Y$_{2}$Sc$_{7}$Cd$_{7}$Cu$_{8}$Rh$_{8}$ [P1] by ML-r²SCAN → position of the lowest plasmon resonance 11.8 eV